amorphous GaTeSe (atomic ratio Ga:Te:Se = 34:59:7) was studied in ML-r²SCAN+D3 (remark: a learned potential made the glass), where its estimated band gap (tail states excluded) equals 1.21 eV.
A (010)-oriented surface of orthorhombic Na2Tl2GeTe4 [Ibam, orthorhombic] was studied in ML-r²SCAN, where its ionization energy equals 4.80 eV.
Mo and Nb on each other's sites in TiNb6Mo [P-1] (charge: 0) was studied in ML-r²SCAN, where its antisite pair formation energy (nearby sites) equals -0.25 eV.
Within ML-r²SCAN, monoclinic MnTi2O2(PO4)2 [P2_1/c, monoclinic] (remark: without LO-TO splitting) is found to have an ω_max(Γ) of 1146 cm-1.
the Ta(110)/SiC(11−20) (4H type) interface was studied in ML-r²SCAN+rVV10 with HSE06 band edges, where its electron injection barrier equals 1.28 eV.
Within ML-HSE06 + SOC, an InAs0.875Sb0.125/In0.8125Al0.1875As0.9375P0.0625 heterostructure, (001) orientation, at the in-plane lattice constant of InAs (remark: this method failed a lab check) is found to have a conduction band offset ΔEc (positive if lower in InAs0.875Sb0.125) of 0.26 eV.
A dilute Ir solute in Cu [Fm-3m] was studied in ML-r²SCAN, where its impurity solution energy relative to its pure element equals 0.34 eV.
Within ML-HSE, the (001) surface of Ni4Hg2OF11 [Cm] (from the bulk band edges) is found to have an ionization energy of 7.65 eV.
NiInAs [F-43m] was studied in ML-HSE, where its estimated E_gap equals 0.00 eV.
A (010)-oriented surface of orthorhombic SrAl2Te2S2 [Cccm, orthorhombic] (from the bulk band edges) was studied in ML-HSE, where its ionization energy equals 4.58 eV.
Within ML-r²SCAN, a dilute Ge impurity in Mo (molybdenum) is found to have an impurity solution energy relative to its pure element of -0.04 eV.
Within ML-r²SCAN+rVV10 with HSE06 band edges, a Tb(0001) contact to CoHfO3(011) (Pbam) (remark: this method failed a lab check; 4f levels left out) is found to have an electron injection barrier of 1.31 eV.
monoclinic BaMn2Tl2O8 [C2, monoclinic] (T = 300 K) was studied in ML-r²SCAN+U, where its monoisotopic lattice thermal conductivity equals 3.11 W/mK.
Within ML-r²SCAN+rVV10, triclinic SrCa4Ga6Te14 [P-1, triclinic] (remark: without LO-TO splitting) is found to have an ω_max(Γ) of 248 cm-1.
amorphous InSnGeSe (atomic ratio In:Sn:Ge:Se = 17:5:6:72) was studied in ML-r²SCAN+rVV10 (remark: a learned potential made the glass), where its modulus of elasticity in tension equals 22.6 GPa.
The (Co_Ga + Ga_Co) defect complex in trigonal CoNiGaAs [P31m, trigonal] (charge: 0) was studied in ML-r²SCAN, where its antisite pair formation energy (nearby sites) equals 1.65 eV.